Machine-learning estimates, not calculations

Cl incorporated on the O sublattice adjacent to Te incorporated on the O sublattice (ClO–TeO) in baddeleyite (O2Zr) was studied in ML-HSE06 (remark: shallow levels aren't counted), where its (5+/3+) defect level above the top of the valence band equals 1.04 eV.
Within ML-estimated HSE06, Nb incorporated on the Si sublattice adjacent to a H interstitial (Nb_Si–H_i) in α-quartz O2Si (space group P3221) (remark: shallow levels aren't counted) is found to have a (2+/+) defect level above the top of the valence band of 3.28 eV.
Within ML-predicted HSE06, Ge incorporated on the Si sublattice adjacent to In incorporated on the C sublattice (GeSi–InC) in 3C-CSi (space group F-43m) (remark: shallow levels aren't counted) is found to have a (0/-) defect level above the top of the valence band of 1.53 eV.
Within ML-predicted HSE06, In incorporated on the Mg sublattice adjacent to Zn incorporated on the Mg sublattice (InMg–ZnMg) in MgO (space group Fm-3m) (remark: shallow levels aren't counted) is found to have a (+/0) defect level above the top of the valence band of 5.9 eV.
Nb incorporated on the Hf sublattice adjacent to Ta incorporated on the Hf sublattice (NbHf–TaHf) in monoclinic HfO2 (space group P21/c) was studied in ML-estimated HSE06 (remark: shallow levels aren't counted), where its (+/0) defect level above the top of the valence band equals 4.25 eV.
As incorporated on the Y sublattice adjacent to N incorporated on the O sublattice (AsY–NO) in cubic O3Y2 was studied in ML-predicted HSE06 (remark: shallow levels aren't counted), where its (+/-) defect level above the top of the valence band equals 3.22 eV.
Ca on Ga's site next to interstitial Co in wurtzite GaN (space group P63mc) was studied in estimated HSE06 (remark: shallow levels aren't counted), where its (+/0) defect level above the top of the valence band equals 1.95 eV.
A substitutional Pd impurity adjacent to a substitutional S impurity (PdSi–SSi) in diamond cubic Si (space group Fd-3m) was studied in estimated HSE06 (remark: shallow levels aren't counted), where its (2+/+) defect level above the top of the valence band equals 0.24 eV.
P on O's site next to Sn on In's site in InGaZnO4 (space group P2/m) (an ordered alloy) was studied in surrogate HSE06 (remark: shallow levels aren't counted), where its (6+/4+) defect level above the top of the valence band equals 0.92 eV.
Within estimated HSE06, Sc incorporated on the B sublattice adjacent to a C interstitial (Sc_B–C_i) in h-BN (space group P63/mmc) (remark: shallow levels aren't counted) is found to have a (0/-) defect level above the top of the valence band of 3.63 eV.
Al on Si's site next to Cd on Si's site in Si2N2O (space group Cmc21) was studied in surrogate HSE06 (remark: shallow levels aren't counted), where its (2-/3-) defect level above the top of the valence band equals 3.29 eV.
Ga incorporated on the La sublattice adjacent to Zr incorporated on the La sublattice (GaLa–ZrLa) in hexagonal La2O3 was studied in surrogate HSE06 (remark: shallow levels aren't counted), where its (+/-) defect level above the top of the valence band equals 4.29 eV.
Within ML-estimated HSE06, Nb incorporated on the Si sublattice adjacent to a Cr interstitial (Nb_Si–Cr_i) in β-N4Si3 (remark: shallow levels aren't counted) is found to have a (0/-) defect level above the top of the valence band of 4.14 eV.
Al incorporated on the Ga sublattice adjacent to a Mn interstitial (Al_Ga–Mn_i) in cubic GaSb was studied in ML-HSE06 (remark: shallow levels aren't counted), where its (+/0) defect level above the top of the valence band equals 0.49 eV.
Within ML-HSE06, Ca on In's site next to Ga on In's site in bixbyite In2O3 (space group Ia-3) (remark: shallow levels aren't counted) is found to have a (+/0) defect level above the top of the valence band of 0.42 eV.
Within estimated HSE06, C on Al's site next to Sb on Al's site in α-Al2O3 (space group R-3c) (remark: shallow levels aren't counted) is found to have a (-/3-) defect level above the top of the valence band of 5.87 eV.